Estimated by a model fitted to DFT

Within surrogate r²SCAN+rVV10, the hexagonal Co(10-11)/Al(111) interface is found to have a W_sep of 4.2 J/m^2.
Within surrogate r²SCAN+rVV10, Be(0001) on B-ended MgB2(0001) (aluminium diboride structure) (remark: this method has passed no lab check, and failed one on pairs that react) is found to have a W_sep of 4.3 J/m^2.
the YPt3(100)/Mo(100) interface was studied in surrogate r²SCAN+rVV10, where its W_sep equals 5 J/m^2.
Nb(110) on top of BeAl2O4(100) was studied in surrogate r²SCAN+rVV10 (remark: this method failed a lab check: a work of adhesion's change between two substrates), where its W_sep equals 2 J/m^2.
Within surrogate r²SCAN+rVV10, P63/mcm Nb5N6(0001) on Fm-3m Li2Te(111) (remark: this method failed a lab check: work of separation) is found to have a W_sep of 1.7 J/m^2.
the K(110)/NbRh3(100) interface was studied in surrogate r²SCAN+rVV10, where its W_sep equals 1.2 J/m^2.
Within surrogate r²SCAN+rVV10, the Ta2C(0001)/CoPt(001) interface is found to have a W_sep of 6.1 J/m^2.
Within surrogate r²SCAN+rVV10, Pmc21 InGaN2(010) [wurtzite (10-10)] on P63mc AlN(11-20) is found to have a W_sep of 2.1 J/m^2.
the Y2C(0001)/MgF2(101) interface was studied in surrogate r²SCAN+rVV10 (remark: this method failed a lab check: work of separation), where its W_sep equals 1 J/m^2.
the FeRh(110)/Er2O2Se(0001) interface was studied in surrogate r²SCAN+rVV10 (remark: this method failed a lab check: work of separation), where its W_sep equals 1.8 J/m^2.
Within surrogate r²SCAN+rVV10, Ni(111) on top of BeO(11−20) (remark: this method failed a lab check: a work of adhesion's change between two substrates) is found to have a W_sep of 0.9 J/m^2.
the TaB(010)/InTe(111) interface was studied in surrogate r²SCAN+rVV10, where its W_sep equals 3 J/m^2.
the CuPN2(100)/CaMg2As2(0001) interface was studied in surrogate r²SCAN+rVV10, where its W_sep equals 2.4 J/m^2.
Within surrogate r²SCAN+rVV10, I-42d CuInSe2(110) on Fd-3m Ge(100) is found to have a W_sep of 0.9 J/m^2.
Within surrogate r²SCAN+rVV10, the HfGe2(010)/Pd20Te7(01-12) interface is found to have a W_sep of 2.9 J/m^2.
Fm-3m Co2FeAl(110) on Fd-3m LaPt2(100) was studied in surrogate r²SCAN+rVV10, where its W_sep equals 3.2 J/m^2.
Within surrogate r²SCAN+rVV10, the Cu(110)/RbI(110) interface (remark: this method failed a lab check: work of separation) is found to have a W_sep of 0.5 J/m^2.
Within surrogate r²SCAN+rVV10, the ScAl3C3(0001)/LiNbO2(0001) interface is found to have a W_sep of 2.5 J/m^2.
I4/mmm MoSi2(110) on Pnma BaCl2(001) was studied in surrogate r²SCAN+rVV10 (remark: this method failed a lab check: work of separation), where its W_sep equals 0.9 J/m^2.
Within surrogate r²SCAN+rVV10, the TaN(10-11) (P-6m2)/MgBr2(0001) interface (remark: this method failed a lab check: work of separation) is found to have a W_sep of 0.5 J/m^2.
R-3m Ti8C5(01-12) on F-43m NiMnSb(100) was studied in surrogate r²SCAN+rVV10, where its W_sep equals 3.5 J/m^2.
Within surrogate r²SCAN+rVV10, the BaNb4O6(001)/Ir3Ge7(100) interface is found to have a W_sep of 1.3 J/m^2.
Within surrogate r²SCAN+rVV10, Mo(110) on B-ended W2B(001) (CuAl2 structure) (remark: this method has passed no lab check, and failed one on pairs that react) is found to have a W_sep of 5.4 J/m^2.
the NbP(103)/In(110) interface was studied in surrogate r²SCAN+rVV10, where its W_sep equals 1.4 J/m^2.
CuPd(110) on top of BaO(001) was studied in surrogate r²SCAN+rVV10 (remark: this method failed a lab check: a work of adhesion's change between two substrates), where its W_sep equals 1 J/m^2.
Within surrogate r²SCAN+rVV10, Im-3m Cs(100) on P-3m1 Sc2C(0001) is found to have a W_sep of 0.6 J/m^2.
Within surrogate r²SCAN+rVV10, the Nb5B6(010)/PbTe(100) interface (remark: this method failed a lab check: work of separation) is found to have a W_sep of 2.3 J/m^2.
Within surrogate r²SCAN+rVV10, Fm-3m Ag(111) on Fm-3m LaMg3(111) is found to have a W_sep of 2 J/m^2.
Within surrogate r²SCAN+rVV10, the TaSi2(10-11)/TeO2(100) interface (remark: this method failed a lab check: work of separation) is found to have a W_sep of 1.5 J/m^2.
the Ca(111)/K2PdCl6(111) interface was studied in surrogate r²SCAN+rVV10 (remark: this method failed a lab check: work of separation), where its W_sep equals 3.5 J/m^2.
In(101) on top of Ti-ended CaTiO3(010) was studied in surrogate r²SCAN+rVV10 (remark: this method failed a lab check: a work of adhesion's change between two substrates), where its W_sep equals 0.6 J/m^2.
Within surrogate r²SCAN+rVV10, the AuSn(0001)/TiB2(0001) interface is found to have a W_sep of 3.8 J/m^2.